Values estimated by a neural network for real and hypothetical materials (not calculations)

We ran ML-r2SCAN+rVV10 on ordered GeSe0.8S0.2 (space group Cmc2_1) and found that its average electron effective mass is 0.40 m0.

When Fddd TiGe2(010) on Fm-3m Rb2PtCl6(111) is calculated with ML-r2SCAN+rVV10 (remark: this method failed a lab check), the work per unit area to separate the interface into two free surfaces is 0.53 J/m².

When Al7S10 (space group R32) is calculated with ML-DFT (r2SCAN), the clamped-ion dielectric permittivity ε(∞) is 4.38.

We ran ML-r2SCAN+rVV10 on S14H24I3CoN4 (space group P-1) and found that its m_h is 6.3 m0.

We ran ML-DFT (r2SCAN) on dilute-limit Ca incorporation in Ti (space group P6_3/mmc) and found that its heat of solution with respect to the pure elemental solute is 2.17 eV.

When neutral Vac_N in VMnZn3N4 (space group P-4) (N-rich growth conditions) is calculated with ML-DFT (r2SCAN), the defect formation enthalpy ΔH_f is 1.68 eV.

When the NbCrN/silicon (111) interface is calculated with ML-DFT (r2SCAN), the interfacial energy γ is 0.42 J/m².

When GaFeSb (space group I4/mmm) is calculated with ML-r2SCAN+rVV10, the E_form is 0.07 eV/atom.

When the Y3Au2/SiGe (110) interface is calculated with ML-DFT (r2SCAN), the interfacial energy γ is -0.66 J/m².

When amorphous Al62Ta23Si11Sc4 oxide is calculated with ML-DFT (r2SCAN) (remark: a learned potential made the glass), the estimated gap with tail states is 3.93 eV.

When BeCs2F4 (space group Fd-3m) is calculated with ML-DFT (r2SCAN), the rigidity modulus is 12.4 GPa.

When amorphous In0.7Y0.3O1.5 on 4H-SiC is calculated with ML-r2SCAN with hybrid band edges (remark: a learned potential made the glass; this method failed a lab check), the conduction band discontinuity (barrier for electrons) is -1.85 eV.